Machine-learning estimates, not calculations

{"formula": "alpha-quartz SiO2", "case": "pair made of a B-for-Si substitution and a Sc-for-Si substitution (B_{Si}–Sc_{Si})", "xc": "ML-HSE06 hybrid DFT", "binding energy (positive if they attract) (B_Si(0) + Sc_Si(0) → B_Si–Sc_Si(0)) [eV]": 1.49}
{"formula": "Si", "case": "pair made of a Cu interstitial defect and a Fe interstitial defect (Cu_{i}–Fe_{i})", "xc": "ML-estimated HSE06 hybrid DFT", "binding energy (positive if they attract) (Cu_i(+1) + Fe_i(0) → Cu_i–Fe_i(+1)) [eV]": 0.31}
{"formula": "zinc-blende BN", "sg": "F-43m", "case": "Re hopping between interstitial positions, 3+ charge state", "xc": "ML-estimated r2SCAN meta-GGA", "migration barrier [eV]": 2.54}
{"formula": "2H-MoS2", "case": "pair made of a Se-for-S substitution and a vanadium interstitial defect", "xc": "ML-predicted HSE06 hybrid DFT", "remark": "shallow levels aren't counted", "transition level above valence band (+2/+1) [eV]": 0.8}
{"formula": "wurtzite GaN", "sg": "P63mc", "case": "Li on Ga's site next to Sn on Ga's site", "xc": "ML-predicted HSE06 hybrid DFT", "remark": "shallow levels aren't counted", "transition level above valence band (0/-1) [eV]": 0.79}
{"formula": "β-Si3N4", "sg": "P6_3/m", "case": "Sb hopping between interstitial positions, neutral charge state", "xc": "ML-estimated r2SCAN meta-GGA", "migration barrier [eV]": 0.23}
{"formula": "m-HfO2", "case": "pair made of a Cu interstitial defect and a F interstitial defect (Cu_{i}–F_{i})", "xc": "ML-estimated HSE06 hybrid DFT", "binding energy (positive if they attract) (Cu_i(+1) + F_i(-1) → Cu_i–F_i(0)) [eV]": 0.64}
{"formula": "alpha-quartz GeO2", "sg": "P3_121", "case": "pair made of a P-for-Ge substitution and a vanadium interstitial defect", "xc": "estimated HSE06 hybrid DFT", "remark": "shallow levels aren't counted", "transition level above valence band (+2/+1) [eV]": 3.42}
{"formula": "beta-Ga2O3", "sg": "C2/m", "case": "pair made of a Cu-for-Ga substitution and a Zr-for-Ga substitution (Cu_{Ga}–Zr_{Ga})", "xc": "ML-HSE06 hybrid DFT", "binding energy (positive if they attract) (Cu_Ga(0) + Zr_Ga(+1) → Cu_Ga–Zr_Ga(+1)) [eV]": 0.16}
{"formula": "AlN (aluminum nitride)", "case": "pair made of a Zn-for-Al substitution and a Be interstitial defect (Zn_{Al}–Be_{i})", "xc": "ML-predicted HSE06 hybrid DFT", "remark": "shallow levels aren't counted", "transition level above valence band (+1/-1) [eV]": 4.53}
{"formula": "sinoite (Si2N2O)", "case": "pair made of an Al-for-Si substitution and an Y-for-Si substitution (Al_{Si}–Y_{Si})", "xc": "ML-predicted HSE06 hybrid DFT", "binding energy (positive if they attract) (Fermi level at the conduction band's bottom) [eV]": -0.77}
{"formula": "m-ZrO2", "case": "pair made of a Fe-for-Zr substitution and a Ti-for-Zr substitution (Fe_{Zr}–Ti_{Zr})", "xc": "estimated HSE06 hybrid DFT", "binding energy (positive if they attract) (Fe_Zr(-2) + Ti_Zr(0) → Fe_Zr–Ti_Zr(-2)) [eV]": 0.19}
{"formula": "romarchite (SnO)", "case": "pair made of an As-for-O substitution and a Ge-for-Sn substitution (As_{O}–Ge_{Sn})", "xc": "ML-estimated HSE06 hybrid DFT", "binding energy (positive if they attract) (between neutral defects) [eV]": 0.43}
{"formula": "GaAs (gallium arsenide)", "case": "pair made of a Fe interstitial defect and a Li interstitial defect (Fe_{i}–Li_{i})", "xc": "surrogate HSE06 hybrid DFT", "remark": "shallow levels aren't counted", "transition level below conduction band (+2/+1) [eV]": 0.93}
{"formula": "corundum Al2O3", "sg": "R-3c", "case": "As hopping between interstitial positions, neutral charge state", "xc": "ML-predicted r2SCAN meta-GGA", "migration barrier [eV]": 1.58}
{"formula": "4H-SiC", "case": "pair made of a Ga-for-Si substitution and a Pd-for-C substitution (Ga_{Si}–Pd_{C})", "xc": "estimated HSE06 hybrid DFT", "remark": "shallow levels aren't counted", "transition level above valence band (-1/-2) [eV]": 2.59}
{"formula": "diamond (C)", "case": "pair made of substitutional As and substitutional Bi (As_{C}–Bi_{C})", "xc": "surrogate HSE06 hybrid DFT", "binding energy (positive if they attract) (As_C(+1) + Bi_C(0) → As_C–Bi_C(+1)) [eV]": -1.37}
{"formula": "bulk 2H-WSe2", "sg": "P6_3/mmc", "case": "vanadium hopping between interstitial positions, 2+ charge state", "xc": "ML-estimated r2SCAN meta-GGA", "migration barrier [eV]": 1.48}
{"formula": "InGaZnO4", "sg": "P2/m", "case": "Ca on Ga's site next to Sn on In's site, an ordered alloy", "xc": "surrogate HSE06 hybrid DFT", "binding energy (positive if they attract) (Fermi level at the valence band's top) [eV]": -0.07}
{"formula": "AlAs", "sg": "F-43m", "case": "W migration by the interstitial mechanism, zinc-blende, charge 0", "xc": "surrogate HSE06 hybrid DFT", "migration barrier [eV]": 1.67}
{"formula": "cubic Y2O3", "sg": "Ia-3", "case": "pair made of a Cl-for-O substitution and an In-for-Y substitution (Cl_{O}–In_{Y})", "xc": "ML-predicted HSE06 hybrid DFT", "binding energy (positive if they attract) (Cl_O(+2) + In_Y(+1) → Cl_O–In_Y(+3)) [eV]": 0.6}
{"formula": "MgO (magnesium oxide)", "case": "Mn hopping between interstitial positions, 3+ charge state", "xc": "surrogate HSE06 hybrid DFT", "migration barrier [eV]": 0.93}
{"formula": "rhombohedral LiTaO3", "sg": "R3c", "case": "Cd hopping between interstitial positions, 2+ charge state", "xc": "estimated r2SCAN meta-GGA", "migration barrier [eV]": 1.71}
{"formula": "cuprite Cu2O", "case": "pair made of a Zr-for-Cu substitution and the O vacancy (Zr_{Cu}–V_{O})", "xc": "estimated HSE06 hybrid DFT", "remark": "shallow levels aren't counted", "transition level above valence band (+1/0) [eV]": 1.45}